ZrIr<sub>3</sub>/Cd<sub>2</sub>SeTe(001) metal-semiconductor junction; ML-r2SCAN with HSE06 band edges (remark: this method failed a lab check); electron barrier 0.1 eV
Fe<sub>3</sub>Pt/Si(110) metal-semiconductor junction; ML-r2SCAN with HSE06 band edges (remark: this method failed a lab check); electron barrier 0.6 eV
Ag<sub>3</sub>In/6H-SiC(000-1) metal-semiconductor junction; ML-r2SCAN with HSE06 band edges (remark: this method failed a lab check); electron barrier 2.5 eV
Co<sub>2</sub>Si/AlGaN<sub>2</sub>(0001) metal-semiconductor junction; ML-r2SCAN with HSE06 band edges (remark: this method failed a lab check); electron barrier 1.8 eV
MgIr<sub>2</sub>/AlGaN<sub>2</sub>(0001) metal-semiconductor junction; ML-r2SCAN with HSE06 band edges (remark: this method failed a lab check); electron barrier 1.8 eV
PdGe/O-terminated diamond(001) metal-semiconductor junction; ML-r2SCAN with HSE06 band edges (remark: this method failed a lab check); electron barrier 3.2 eV
PdCu<sub>3</sub>/c-BN(001) metal-semiconductor junction; ML-r2SCAN with HSE06 band edges (remark: this method failed a lab check); electron barrier 3.6 eV
ErPt<sub>2</sub>/3C-SiC(001) metal-semiconductor junction; ML-r2SCAN with HSE06 band edges (remark: this method failed a lab check; 4f levels left out); electron barrier 0.7 eV
Mo<sub>3</sub>Ga/Si(001) metal-semiconductor junction, with interfacial Ca; ML-r2SCAN with HSE06 band edges (remark: this method failed a lab check); electron barrier 0.3 eV
Ca on 3C-SiC(001); ML-r2SCAN with HSE06 band edges (remark: this method failed a lab check); electron barrier 0.5 eV
TiCu<sub>2</sub>Al/ZnO(10-10) metal-semiconductor junction; ML-r2SCAN with HSE06 band edges (remark: this method failed a lab check); electron barrier -0.2 eV
YPd<sub>3</sub>/ZnO(000-1) metal-semiconductor junction; ML-r2SCAN with HSE06 band edges (remark: this method failed a lab check); electron barrier 0.0 eV
Cr<sub>3</sub>Ga/α-Ga<sub>2</sub>O<sub>3</sub>(0001) metal-semiconductor junction; ML-r2SCAN with HSE06 band edges (remark: this method failed a lab check); electron barrier 1.0 eV
YNi3 on GaN(0001); ML-r2SCAN with HSE06 band edges (remark: this method failed a lab check); electron barrier 1.2 eV
ZrGa<sub>2</sub>/AlSb(110) metal-semiconductor junction; ML-r2SCAN with HSE06 band edges (remark: this method failed a lab check); electron barrier 0.9 eV
YAu/Si(111) metal-semiconductor junction, with interfacial O; ML-r2SCAN with HSE06 band edges (remark: this method failed a lab check); electron barrier 0.3 eV
TaCo<sub>2</sub>Ga/c-BN(110) metal-semiconductor junction; ML-r2SCAN with HSE06 band edges (remark: this method failed a lab check); electron barrier 2.9 eV
Pt<sub>2</sub>Sn<sub>3</sub>/diamond(110) metal-semiconductor junction; ML-r2SCAN with HSE06 band edges (remark: this method failed a lab check); electron barrier 4.1 eV
ScNi2 on ZnO(000-1); ML-r2SCAN with HSE06 band edges (remark: this method failed a lab check); electron barrier -0.1 eV
Ni<sub>3</sub>Ge/Ga<sub>2</sub>AsP(001) metal-semiconductor junction; ML-r2SCAN with HSE06 band edges (remark: this method failed a lab check); electron barrier 1.1 eV
PtIn<sub>2</sub>/Si(110) metal-semiconductor junction; ML-r2SCAN with HSE06 band edges (remark: this method failed a lab check); electron barrier 0.7 eV
ScNi/β-Ga<sub>2</sub>O<sub>3</sub>(100) metal-semiconductor junction; ML-r2SCAN with HSE06 band edges (remark: this method failed a lab check); electron barrier 0.0 eV
ZrCu<sub>5</sub>/GaP(001) metal-semiconductor junction; ML-r2SCAN with HSE06 band edges (remark: this method failed a lab check); electron barrier 1.0 eV
V<sub>2</sub>C/Si(111) metal-semiconductor junction, with interfacial Sn; ML-r2SCAN with HSE06 band edges (remark: this method failed a lab check); electron barrier 0.4 eV
ScSn2 on ZnO(10-10); ML-r2SCAN with HSE06 band edges (remark: this method failed a lab check); electron barrier -0.3 eV
CaSi/GaSb(110) metal-semiconductor junction; ML-r2SCAN with HSE06 band edges (remark: this method failed a lab check); electron barrier 0.2 eV
V2Ga5 on diamond(111); ML-r2SCAN with HSE06 band edges (remark: this method failed a lab check); electron barrier 4.1 eV
Ti<sub>3</sub>Au/6H-SiC(0001) metal-semiconductor junction; ML-r2SCAN with HSE06 band edges (remark: this method failed a lab check); electron barrier 0.8 eV
ScNi<sub>2</sub>/3C-SiC(110) metal-semiconductor junction; ML-r2SCAN with HSE06 band edges (remark: this method failed a lab check); electron barrier 0.6 eV
TiPt<sub>8</sub>/Si(111) metal-semiconductor junction; ML-r2SCAN with HSE06 band edges (remark: this method failed a lab check); electron barrier 0.7 eV
Fe5Si3 on BP(110); ML-r2SCAN with HSE06 band edges (remark: this method failed a lab check); electron barrier 1.2 eV
V3Pd on AlGaN2(10-10); ML-r2SCAN with HSE06 band edges (remark: this method failed a lab check); electron barrier 1.6 eV